Predictions of a model fitted to DFT:

| compound | symmetry | case | method | remark | ΔEf(q = -1) with the Fermi energy at the VBM [eV] |
|---|---|---|---|---|---|
| tetragonal Cu2BeSnS4 (copper beryllium tin sulfide) | #121 | Sb_Sn, growth conditions giving the lowest defect formation energy | ML-r2SCAN with HSE06 band edges | further charges may be stable | 1.92 |
| Ti2RhIrAs2 | Pm | interstitial H, in the growth that favours it most | ML-r2SCAN with HSE06 band edges | further charges may be stable | 3.33 |
| monoclinic Sr2Y2O5 (strontium yttrium oxide) | #12 | H_i, growth conditions giving the lowest defect formation energy | ML-r2SCAN with HSE06 band edges | further charges may be stable | 4.91 |
| cubic GeS | #225 | Sb_Ge, growth conditions giving the lowest defect formation energy | ML-r2SCAN+rVV10 with HSE06 band edges | further charges may be stable | 1.45 |
| monoclinic SnSeS | #14 | Ga_S, growth conditions giving the lowest defect formation energy | ML-r2SCAN+rVV10 with HSE06 band edges | further charges may be stable | 3.19 |
| triclinic AgP15 (silver phosphide) | #2 | O_P, growth conditions giving the lowest defect formation energy | ML-r2SCAN+rVV10 with HSE06 band edges | further charges may be stable | 2.82 |
| monoclinic Zn2Ge2SbP3 | #5 | Ge_Zn, growth conditions giving the lowest defect formation energy | ML-r2SCAN with HSE06 band edges | further charges may be stable | 3.26 |
| orthorhombic SrCO3 | #59 | V_Sr, growth conditions giving the lowest defect formation energy | ML-r2SCAN with HSE06 band edges | further charges may be stable | 4.10 |